Surrogate-model predictions

- α-Al2O3, In substituting for Al paired with the F_O substitutional defect at nearest-neighbour distance: surrogate HSE06 (remark: shallow levels aren't counted) energy of the -1/-3 transition above the valence band top 7.68 eV
- rutile TiO2 (P42/mnm), Nb_Ti substitution next to substitutional selenium on the oxygen sublattice: surrogate HSE06 (remark: shallow levels aren't counted) +5/+3 charge-state transition energy above the VBM 0.78 eV
- diamond cubic Si (Fd-3m), nearest-neighbour pair of one Mn atom in an interstitial position and an extra Cr atom between lattice sites: ML-estimated HSE06 (remark: shallow levels aren't counted) thermodynamic charge transition level (+2/+1) from the valence band 0.37 eV
- 4H-SiC, single As atom replacing Si adjacent to substitutional Cl on the Si site: estimated HSE06 (remark: shallow levels aren't counted) location of ε(+3/+2) above the valence band edge 0.69 eV
- sinoite (Si2N2O), Cd on Si's site next to S on O's site: ML-estimated HSE06 (remark: shallow levels aren't counted) ε(0/-1) above the valence band maximum 2.11 eV
- monoclinic HfO2 (P21/c), first-neighbour pair formed by a single Cr interstitial and substitutional C on the O site: ML-HSE06 (remark: shallow levels aren't counted) thermodynamic +8/+6 level above the valence band 1.55 eV
- fluorite CeO2, nearest-neighbor pair of the oxygen vacancy and a sodium atom occupying a cerium site: ML-HSE06 (remark: shallow levels aren't counted) transition level above valence band (+2/+1) 0.65 eV
- α-quartz SiO2 (P3221), B_Si substitutional defect paired with Na substituting for Si at nearest-neighbour distance: ML-estimated HSE06 (remark: shallow levels aren't counted) transition level above valence band (-3/-4) 5.38 eV
- HfZrO4 (Pc), F_O-Zn_Hf pair, an ordered alloy: surrogate HSE06 (remark: shallow levels aren't counted) ε(-1/-3) above the valence band maximum 5.24 eV
- zinc-blende GaSb, nearest-neighbour configuration of one Mn atom in an interstitial position and one C atom in place of a host Sb atom: ML-predicted HSE06 (remark: shallow levels aren't counted) ε(0/-1) referenced to the valence band edge 0.72 eV
- hexagonal GaN, single Li atom replacing Ga next to substitutional Ta on the Ga site: ML-estimated HSE06 (remark: shallow levels aren't counted) +1/0 charge-state transition energy above the VBM 0.39 eV
- w-AlN, Ti atom occupying an Al site beside a Lu atom occupying an Al site: estimated HSE06 (remark: shallow levels aren't counted) thermodynamic charge transition level (0/-1) from the valence band 4.81 eV